Estimates from a network trained on simulations for materials that may not exist:

| Formula | Symmetry | Functional | 11 component of the elastic stiffness tensor in Voigt notation [GPa] |
|---|---|---|---|
| LaIr6Rh4 | P-6m2 | ML-r²SCAN | 423 |
| InMg5Cu6 | Cmmm | ML-r²SCAN | 172 |
| Ni6Zn5Ga | P2/m | ML-r²SCAN | 272 |
| Ag2Ga8Mg3Y2La2 | I-4m2 | ML-r²SCAN | 127 |
| Ga3MnY2 | P63/mmc | ML-r²SCAN | 150 |
| La2YTa9C3 | P1 | ML-r²SCAN | 243 |
| γ-brass Zn8Ag5 | - | ML-r²SCAN | 182 |
| PrAs2P3 | P21/m | ML-r²SCAN | 104 |
| GaInSnS4 | I-4 | ML-r²SCAN | 48 |
| YCuAlIn | F-43m | ML-r²SCAN | 122 |
| C11H14OS | P-1 | ML-r²SCAN+rVV10 | 18 |
| BaCu2Ru2Se6 | P-42m | ML-r²SCAN+rVV10 | 96 |
| Y5Si2Bi | I4/mcm | ML-r²SCAN | 125 |
| CaMoNiP2 | I-4m2 | ML-r²SCAN | 211 |
| HgPbS4C4N4 | I-4 | ML-r²SCAN | 25 |
| NaMnCr2V3O12 | C2/c | ML-r²SCAN+U | 174 |
| Mo6TaIn | Amm2 | ML-r²SCAN | 385 |
| In4Sc3SmBa8Se20 | C2/c | ML-r²SCAN+rVV10 | 80 |
| AlCo2InO6 | C2/c | ML-r²SCAN | 323 |
| In2AgMg2 | Amm2 | ML-r²SCAN | 78 |
| Al4PdRh3Na2 | P-4m2 | ML-r²SCAN | 152 |
| Au3PdMg4 | R-3m | ML-r²SCAN | 160 |
| Mg3RuZn2Sn3 | P-62m | ML-r²SCAN | 122 |
| V7Ti16PdO40 | P-1 | ML-r²SCAN+U | 311 |